Surrogate-model predictions

1. monoclinic HfO2 (P21/c), S on O's site next to interstitial Be: ML-predicted HSE06 Eb (positive if bound) for (S_O–Beᵢ)⁻² formed from S_O⁰ + Beᵢ⁻² 0.67 eV
2. 4H-SiC (P63mc), Ga on Si's site next to Ge on C's site: estimated HSE06 Eb (positive if bound) for neutral pair from neutral constituents 0.85 eV